| Formula | Functional | Remark | Result |
|---|---|---|---|
| interface of GaAsSb (75% Sb) with GaSb, (001) orientation, at the in-plane lattice constant of AlSb | ML-HSE06 + SOC | this method failed a lab check | CBM of GaSb relative to GaAs0.25Sb0.75 0.3 eV |
| Zn0.8125Cd0.1875Se/In0.125Al0.125Ga0.75As0.8125Sb0.1875 on ZnS0.6875Se0.3125(001) | ML-HSE06 + SOC | this method failed a lab check | CBM of In0.125Al0.125Ga0.75As0.8125Sb0.1875 relative to Zn0.8125Cd0.1875Se 0.1 eV |